Machine-learning estimates, not calculations

crystal; method; remark; result
Ag(111) on CoSi(001) (FeSi structure); ML-estimated r2SCAN+rVV10; this method has passed no lab check, and failed one on pairs that react; ideal work of separation (W_sep) 2.2 J m⁻²
Pm-3m NdZn(111) on Fm-3m Pt(100); ML-estimated r2SCAN+rVV10; -; separation work 4.71 J m⁻²
RbHoS2(11-20) [R-3m] with a PrCd(100) [Pm-3m] overlayer; ML-estimated r2SCAN+rVV10; this method failed a lab check: work of separation; separation work 1.21 J m⁻²
Pm-3m CoAl(100) on P63/mmc Ti3Al(0001); ML-estimated r2SCAN+rVV10; -; separation work 5.73 J m⁻²
Ga2O3(100) [C2/m] with a Cr2AlC(10-10) [P6_3/mmc] overlayer; ML-estimated r2SCAN+rVV10; this method failed a lab check: work of separation; separation work 0.99 J m⁻²
Ti3Al(0001) [P6_3/mmc] with a ZrIr3(110) [Pm-3m] overlayer; ML-estimated r2SCAN+rVV10; -; separation work 5.65 J m⁻²
Ag3Sn(100) [Pmmn] with a PtIn2(111) [Fm-3m] overlayer; ML-estimated r2SCAN+rVV10; -; separation work 1.43 J m⁻²
TlF3(101) [Pnma] with a NaTmS2(0001) [R-3m] overlayer; ML-estimated r2SCAN+rVV10; -; separation work 1.4 J m⁻²
P6222 NbSi2(0001) on Cmm2 V2MoO8(010); ML-estimated r2SCAN+rVV10; this method failed a lab check: work of separation; separation work 2.21 J m⁻²
TaN(100) [Fm-3m] with a LaCd(100) [Pm-3m] overlayer; ML-estimated r2SCAN+rVV10; -; separation work 1.9 J m⁻²
Ba4Ta2O9(0001) [P6_3/m] with a Ta3AlC2(0001) [P6_3/mmc] overlayer; ML-estimated r2SCAN+rVV10; this method failed a lab check: work of separation; separation work 0.67 J m⁻²
P63/mcm Zr5Ge3(0001) on P63mc PbI2(0001); ML-estimated r2SCAN+rVV10; this method failed a lab check: work of separation; separation work 1.55 J m⁻²
Pnma IrGe(001) on I41/amd Mo2N(101); ML-estimated r2SCAN+rVV10; -; separation work 4.28 J m⁻²
Pmc21 InGaN2(110) [wurtzite (10-10)] on I4/mmm Bi2O2Se(112); ML-estimated r2SCAN+rVV10; -; separation work 1.66 J m⁻²
Zr3Te(100) [I-4] with a HfIr3(100) [Pm-3m] overlayer; ML-estimated r2SCAN+rVV10; -; separation work 4.89 J m⁻²
P4/mmm TiAlN2(110) [rock salt (100)] on Fm-3m Pt(111); ML-estimated r2SCAN+rVV10; -; separation work 3.33 J m⁻²
Ba2ZnAs2(110) [Ibam] with an Ag2F(10-10) [P-3m1] overlayer; ML-estimated r2SCAN+rVV10; this method failed a lab check: work of separation; separation work 1.63 J m⁻²
RbSmS2(11-20) [R-3m] with a MoTe2(0001) [P6_3/mmc] overlayer; ML-estimated r2SCAN+rVV10; -; separation work 0.32 J m⁻²
BiSe2(100) [C2/m] with a HfH2(101) [I4/mmm] overlayer; ML-estimated r2SCAN+rVV10; this method failed a lab check: work of separation; separation work 1.8 J m⁻²
CuAlTe2(110) [I-42d] with a GeO2(100) [P4_2/mnm] overlayer; ML-estimated r2SCAN+rVV10; -; separation work 0.87 J m⁻²
InS(100) [Pnnm] with a Pt(111) [Fm-3m] overlayer; ML-estimated r2SCAN+rVV10; this method failed a lab check: work of separation; separation work 1.38 J m⁻²
Co(0001) on top of Pb-terminated tetragonal perovskite-type PbTiO3(100); ML-estimated r2SCAN+rVV10; this method failed a lab check: a work of adhesion's change between two substrates; ideal work of separation (W_sep) 0.98 J m⁻²
FePt(101) [P4/mmm] with a NbPd3(112) [I4/mmm] overlayer; ML-estimated r2SCAN+rVV10; -; separation work 4.23 J m⁻²
ZrMo2(111) [Fd-3m] with a ScPt3(111) [Pm-3m] overlayer; ML-estimated r2SCAN+rVV10; -; separation work 4.99 J m⁻²